Crystal & Space group & Functional & Result \\
\hline
TaPd2 on AlSb(001) & - & ML-r²SCAN & interface energy per unit area 0.17 J/m2 \\
Fe5Co6Ru & Cmmm & ML-r²SCAN & bare plasma frequency ωpl 5.23 eV \\